ML-r2SCAN+rVV10 gives GeTe₄Pt₈Au in C2/m an elastic shear modulus of 32 GPa.

ML-r²SCAN gives TaNb₂Fe₃Rh₆ in P4/m an elastic shear modulus of 92 GPa.

ML-r²SCAN gives Tb₂MoGa₂ in C2/m an elastic shear modulus of 41 GPa.

ML-r²SCAN gives Zn₂AlSiPO₄ in I4̄ an elastic shear modulus of 52 GPa.

ML-r²SCAN gives La₃Ti₆Tc₃Ag₆N₁₀ in P3̄1m an elastic shear modulus of 70 GPa.

ML-r²SCAN gives Zr₁₂ZnGaCu₅Rh₅ in P3̄m1 an elastic shear modulus of 35 GPa.

ML-r²SCAN predicts that Ti₆Ru₈As₃ in P3m1 has an elastic shear modulus of 106 GPa.

ML-r²SCAN predicts that Sr2Ca3Zn4 in P21/c has an elastic shear modulus of 11 GPa.